| Crystal | Method | Remark | Formation energy per atom (ΔE_f) [eV atom⁻¹] |
|---|---|---|---|
| amorphous As46Al46Ti8 oxynitride with 26% N | ML-r2SCAN | a learned potential made the glass | -2.12 |